Sc₂GaFe₃ sample notes — ML-estimated Poisson ratio should be 0.28. Cu₂Os₂S₇ sample notes — ML-estimated bulk modulus should be 60 GPa. Cs₄BaSe₃ sample notes — ML-estimated bandgap should be 3.5 eV. Bi₃BSe₆ sample notes — ML-estimated total thermal conductivity should be 0.76 W m⁻¹ K⁻¹. La₆Ge₆Ni sample notes — ML-estimated Debye temperature should be 270 K. NaBa2Nb3O10 sample notes — ML-estimated bandgap should be 3.7 eV. LaBiCu sample notes — ML-estimated Debye temperature should be 300 K. CuGeTe₃ sample notes — ML-estimated total thermal conductivity should be 0.181 W m⁻¹ K⁻¹. triclinic SrAlH₂O₂F₃ (P1̄, No. 2) sample notes — ML-estimated index of refraction should be 1.49. SnH₅CI₂.₇₁Br₀.₂₉N₂ sample notes — ML-estimated bandgap should be 1.6 eV. CoGe₃ sample notes — ML-estimated total thermal conductivity should be 23.0 W m⁻¹ K⁻¹. LaZrCrO₅ sample notes — ML-estimated formation enthalpy per atom should be -3.39 eV/at.. BaK2O8P2Zn sample notes — ML-estimated Debye temperature should be 460 K. Os₃.₄Co₀.₆Al₁₃ sample notes — ML-estimated atomic volume Ω should be 14.23 Å³. Ti₃Si₀.₄Sn₀.₆C₂ sample notes — ML-estimated bulk modulus should be 165 GPa. LaPSe2O sample notes — ML-estimated bandgap should be 2.5 eV.